Machine-learning estimates, not calculations

Q: What does ML-estimated HSE06 give for a nearest-neighbor pair of an extra, interstitial Cr atom and substitutional Ca on the Cd sublattice in zinc-blende CdTe (F-43m)?
A: The binding energy (positive if they attract) (Fermi level at the conduction band's bottom) is 0.14 eV.

Task: estimate the surrogate HSE06 result for Be on Al's site next to Li on Al's site in α-Al2O3.
Answer: binding energy at E_F = the valence band's top -0.08 eV

Task: estimate the ML-estimated HSE06 result for one Ge atom in place of a host B atom with one Ti atom in place of a host B atom as its nearest neighbour in cubic BN.
Answer: binding energy of the complex formed via Ge_B(+1) + Ti_B(-1) → Ge_B–Ti_B(0) 1.21 eV

Q: What does surrogate HSE06 give for Re in place of one Ca atom next to Te substituting for F in CaF2 (Fm-3m)?
A: The energy gain upon Re_Ca(+2) + Te_F(0) → Re_Ca–Te_F(+2) is 2.06 eV.

Q: What does ML-estimated HSE06 give for Ga on Zr's site next to W on Zr's site in monoclinic ZrO2 (P21/c)?
A: The binding energy evaluated at mid-gap is 0.74 eV.

Q: What does surrogate HSE06 give for the nearest-neighbour pair of one Cd atom in place of a host In atom and the V_Zn defect in InGaZnO4 (P2/m) (an ordered alloy)?
A: The energy lowering upon pairing, Cd_In(-1) + v_Zn(-1) → Cd_In–v_Zn(-2) is -0.1 eV.

Task: estimate the estimated HSE06 result for a complex of a Se_O substitution and Ti in place of one Zn atom in wurtzite ZnO.
Answer: binding energy (positive if they attract) (Fermi level at the valence band's top) -0.41 eV

Q: What does estimated HSE06 give for a complex of Zn occupying one Si site and the O interstitial at nearest-neighbour separation in alpha-quartz SiO2 (P3221)?
A: The stabilization energy of the pair in Zn_Si(+1) + O_i(+1) → Zn_Si–O_i(+2) is 1.91 eV.

Task: estimate the estimated HSE06 result for Ti substituting for Y directly beside Fe occupying one Y site in cubic Y2O3 (Ia-3).
Answer: binding energy of the pair in charge state +3 -0.12 eV

Task: estimate the ML-predicted HSE06 result for the Al_Ti-Hf_Ti pair in tetragonal SrTiO3.
Answer: binding energy (positive if they attract) (Al_Ti(-1) + Hf_Ti(0) → Al_Ti–Hf_Ti(-1)) -0.11 eV

Q: What does ML-estimated HSE06 give for Zr on Si's site next to interstitial H in beta-Si3N4?
A: The fixed-charge binding energy for Zr_Si(-1) + H_i(-1) → Zr_Si–H_i(-2) is 0.25 eV.

Task: estimate the surrogate HSE06 result for an As atom occupying a Hf site paired with substitutional F on the O sublattice in hafnon, HfSiO4.
Answer: binding energy evaluated at mid-gap 1.13 eV